Estimates, from a fitted model

Table. ML-estimated band gap [eV].
FeGeTe: 0.40
Yb₂C₃N₆: 3.2
Ag₀.₇₅Tl₂.₂₅PO₃: 2.6
Br₁.₈Cl₀.₂: 2.1
InAs₀.₇₃P₀.₂₇: 0.60
Ir₀.₅₁Sn₀.₄₉O₂ (iridium tin oxide): 1.3
Ga2SnPbSe6: 1.7
KFeCr₁.₉₉Ni₀.₀₁O₈: 1.5
ordered GdI₀.₅Br₀.₅O: 4.7
Li₅SiP₃: 2.4
F2: 6.1
Na0.92Li0.08Cd4P3: 1.1
La₂PCoO₆: 2.5
AgSmSnSe4: 1.1
CsIrCl₆ (cesium iridium chloride) (R-3, No. 148): 1.4
SnH2: 3.6
RbLuTe0.75S1.25: 3.0
KGd₂Ag₃Te₅ (potassium gadolinium silver telluride): 1.2
Zn₄Ga₄SnSe₁₂ (zinc gallium tin selenide): 2.2
Sr₂Ti₃NiRuO₁₁: 1.8
Cu₀.₀₁Zn₀.₉₉Ag₂P₂O₇: 3.5
La0.49In0.51As0.75Sb0.25: 0.21
Ge₀.₁₃TePb₀.₈₇: 0.30
BaAg₆SnTe₄Se₂: 0.72